# Estimates from a network trained on simulations for possibly hypothetical materials

Calculations on the (101) surface of Mg4Be7Zn21Se32 [Imm2] with ML-DFT (r2SCAN) yield a surface formation energy of 0.5 J/m2. Calculations on CuP4H18C12N21 [P3] with ML-r2SCAN+rVV10 yield a CBM effective mass of 6 m_e. Calculations on the neutral Ir vacancy in WRhIr₄Mg₂ [#221] (iridium-rich environment) with ML-DFT (r2SCAN) yield a formation enthalpy of 1.3 eV. With ML-hybrid DFT (HSE06), we obtain for Te₂₀H₃₆NiS₈ [#2] a predicted band-gap energy of 0.8 eV. With ML-r2SCAN+rVV10 with HSE06 band edges, we obtain for Fe on Mg's site in Mg4TeSe3 [P-43m] (in the growth that favours it most) (remark: further charges may be stable) a defect formation energy E^f for a mid-gap Fermi level of 0.6 eV. Calculations on TiZn₄Pt₁₅ [#123] with ML-DFT (r2SCAN) yield a plasma energy of 4.6 eV. Calculations on Ag₂SbAsO₆ [#74] (at T = 300 K) with ML-DFT (r2SCAN) yield a lattice contribution to thermal conductivity in the isotopically pure limit of 2.4 W/m·K. Calculations on FeCo₄As₂C [#10] with ML-r2SCAN+rVV10 yield a shear modulus of 72 GPa.